Ag₁₀Si₃S₁₁ [P1̄] by ML-r²SCAN → mean electron mass 0.266 m_e
K8(H6TeO6)(Nb8O24)·2H2O [P-1] by ML-r²SCAN → mean electron mass 6.2 m_e
LiTiPO₄ [Pnma] by ML-r2SCAN+U → mean electron mass 5.0 m_e
Bi₆MgO₄(AsO₄)₄ [P1̄] by ML-r²SCAN → mean electron mass 1.30 m_e
Na2WTiO6 [P21/c] by ML-r2SCAN+U → mean electron mass 0.66 m_e
Bi₂Mn₃Te₄ [Ibam] by ML-r2SCAN+rVV10 → mean electron mass 0.92 m_e
Y2CoCrSe6 [P21/c] by ML-r2SCAN+U → mean electron mass 1.10 m_e
Cs₂ZrTe₃ [P2₁/c] by ML-r²SCAN → mean electron mass 0.94 m_e
KGeBi₂As₃ [Pmn2₁] by ML-r2SCAN+rVV10 → mean electron mass 0.270 m_e
SrGdHfIn₃O₉ [R3c] by ML-r²SCAN → mean electron mass 0.37 m_e
Rb₅Na₅Sn₂P₆ [I222] by ML-r²SCAN → mean electron mass 0.28 m_e
CuNiPtO4 [Imma] by ML-r2SCAN+U → mean electron mass 2.02 m_e